Machine-learning estimates, not calculations

wurtzite AlN, first-neighbour pair formed by Ti occupying one Al site and a single P atom replacing Al; surrogate HSE06 (remark: shallow levels aren't counted); transition level above valence band (-2/-3) 5.52 eV
silicon, Mn_i-Ni_i pair; ML-estimated HSE06 (remark: shallow levels aren't counted); ε(+2/+1) above the valence band maximum 0.3 eV